# Estimates from a network trained on simulations for materials that may not exist (not first-principles results)

Compound  Functional  Remark  Young's modulus [GPa]
a-(Bi$_{0.71}$La$_{0.29}$)$_{2}$O$_{3}$  ML-r2SCAN+rVV10  a learned potential made the glass  44.7